Surrogate-model predictions

C on O's site next to Fe on Zr's site in monoclinic ZrO2 (P21/c) was studied in surrogate hybrid DFT (HSE06), where its E_bind ((C_O-Fe_Zr)³⁻ formed from C_O²⁻ + Fe_Zr¹⁻, energy released on pairing) equals -0.2 eV.
C on Hf's site next to interstitial H in monoclinic HfO2 (P21/c) was studied in surrogate hybrid DFT (HSE06), where its E_bind ((C_Hf-Hᵢ)¹⁺ formed from C_Hf⁰ + Hᵢ¹⁺, energy released on pairing) equals 1.38 eV.
Within surrogate hybrid DFT (HSE06), Ge at the Si position neighboring Al at the Si position in β-SiC is found to have an E_bind ((Al_Si-Ge_Si)⁰ formed from Al_Si⁰ + Ge_Si⁰, energy released on pairing) of -0.05 eV.
Within surrogate hybrid DFT (HSE06), interstitial Cu next to interstitial K in θ-Al2O3 (C2/m) is found to have an E_bind ((Cuᵢ-Kᵢ)²⁺ formed from Cuᵢ¹⁺ + Kᵢ¹⁺, energy released on pairing) of -0.27 eV.